ML-r2SCAN+rVV10 predicts that a-NbTiTaOx (Nb:Ti:Ta = 72:20:8) (remark: a learned potential made the glass) has a Young's modulus of 76 GPa.
ML-r2SCAN+rVV10 predicts that a-W–As–Sb–S (27 at.% W, 7 at.% As, 15 at.% Sb and 51 at.% S) (remark: a learned potential made the glass) has a Young's modulus of 48 GPa.
ML-r2SCAN+rVV10 predicts that a-BaLaOx (Ba:La = 61:39) (remark: a learned potential made the glass) has a Young's modulus of 45 GPa.
ML-r2SCAN gives Zr–Ta–Co metallic glass (54 at.% Zr, 40 at.% Ta and 6 at.% Co) (remark: a learned potential made the glass; the modulus is about 15% above a fully relaxed glass's) a Young's modulus of 81 GPa.